Learned estimates of DFT results for real and hypothetical materials (not simulated directly).

Within ML-DFT (r2SCAN), Y₃AgAl₃ [#156] is found to have a reflectance (450 nm) of 47.2 %.
Pr2In2Sn5Te16Rh10 [P63/mmc] was studied in ML-DFT (r2SCAN), where its formation energy with spin-orbit coupling equals -0.56 eV/atom.